Please note that all values here are machine-learned estimates of the indicated method's results, not actual calculations or measurements. Some random noise has been added.

For a complex of Cd occupying one Ge site and an extra N atom between lattice sites at nearest-neighbour separation in Ge (Fd-3m), the pairing energy (isolated neutral defects minus neutral pair, positive if bound) expected from estimated HSE06 is 1.4 eV.
Estimated r2SCAN+rVV10 | the Ru(0001)/tugarinovite-type MoO2(-101) boundary decorated with 12.3 atoms of H per square nanometre (remark: this method has passed no lab check, and failed one on pairs that react) | separation energy per unit area (after relaxation, impurity kept on the side that minimizes the energy) | 0.6 J/m²
Within estimated r2SCAN, the solute segregation energy (energy with the dopant at its preferred interface site less that with it in the semiconductor) for an interstitial Zn atom at the interface of Si(110) with an overlayer of YIn3 (relaxed from COD 1539399) (remark: an idealized interface) comes to -2.60 eV.
Method: estimated HSE06; property: binding energy (separated minus paired, all defects neutral); structure: a substitutional La atom directly beside S on the Ge sublattice in Ge (Fd-3m); value: about 3.1 eV.
In this work, the binding energy for one Mn atom in an interstitial position and the C_i defect side by side in Ge (remark: all defects neutral) at the estimated HSE06 level is 2.1 eV.
The estimated r2SCAN value of the solute segregation energy (energy with the dopant at its preferred interface site less that with it in the semiconductor) for a substitutional Sn atom at an interface site in the La/Si(110) stack (remark: an idealized interface) is -0.73 eV.
For the B_i defect at the junction of In (body-centred tetragonal) and Ge(110) (remark: an idealized interface), the interfacial segregation energy (energy at the preferred interface site, taking the semiconductor interior as zero) at the estimated r2SCAN level of theory is about -2.5 eV.
With estimated r2SCAN, the best-site segregation energy for interstitial Zn located at the Si(001)/Hf2Pd boundary (remark: an idealized interface) is -2.10 eV.
What does estimated r2SCAN+rVV10 give for the separation energy per unit area (after relaxation, impurity kept on the side that minimizes the energy) of the Au(111)/rhombohedral trifluoride-type AlF3(11-20) junction incorporating 3.6 atoms/nm² of S (remark: this method failed a lab check: a work of adhesion's change between two substrates)? about 0.12 J/m².
Estimated HSE06 predicts the neutral-pair binding energy for the nearest-neighbour configuration of the Fe_i defect and Cl on the O sublattice in ZrO2 to be -0.21 eV.
What does estimated HSE06 give for the neutral-pair binding energy of the nearest-neighbour pair of the Mo_Hf substitutional defect and Ag at an interstitial site in HfO2 (Pca21)? 4.4 eV.
Modelling the Zn(0001)-on-corundum-type Al2O3(0001) interface carrying Cl at a dose of 8.9e14 cm^-2 (remark: this method failed a lab check: a work of adhesion's change between two substrates) with estimated r2SCAN+rVV10, one finds that the relaxed film-substrate work of separation is 0.8 J/m².
With exchange and correlation described by estimated HSE06, the attachment energy (one extra neutral interstitial joining a neutral cluster, positive if bound) for an interstitial Zr atom trapped by the vacancy-centred Ga3V cluster in Ge (Fd-3m) is 2.1 eV.
Turning to interstitial S at the buried interface of VIr (relaxed from COD 2310206)-covered Si(111) (remark: an idealized interface), the estimated r2SCAN best-site segregation energy (interface minus semiconductor interior) amounts to -2.5 eV.
As for the Mn interstitial at the ZrC/SiGe(001) interface (remark: an idealized interface), the bulk-to-interface transfer energy (dopant energy at the best interface site minus that in the semiconductor) with estimated r2SCAN comes out at about -2.5 eV.
Within the estimated r2SCAN approximation, the work of separation (relaxed, with the impurity staying on whichever surface gives the lower energy) for rock salt-type TaN(110) coated with CuAu(101), with 1.2e15 atoms/cm² of O at the boundary (remark: not checked against measurements) takes the value 0.0 J/m2.
The interfacial segregation energy (energy at the preferred interface site, taking the semiconductor interior as zero) obtained with estimated r2SCAN for an extra N atom between lattice sites placed at the amorphous SnO2-on-Si(001) interface (remark: an idealized interface; a learned potential made the glass) is -0.4 eV.
The estimated r2SCAN interface segregation energy (referenced to the dopant inside the semiconductor, negative if the best interface site attracts it) for an interstitial Mn atom located at the Si(001)/RhGa boundary (remark: an idealized interface) is about -2.07 eV.
